Q: What does ML-r2SCAN give for hexagonal Sc<sub>2</sub>IrSi<sub>3</sub> (P6/mmm)?
A: The net spin moment is 0.000 Bohr magnetons per atom.

Task: estimate the ML-r2SCAN result for TbPd₅Ga₂ (I4/mmm, #139) (remark: 4f moments left out).
Answer: net spin moment 0.000 Bohr magnetons per atom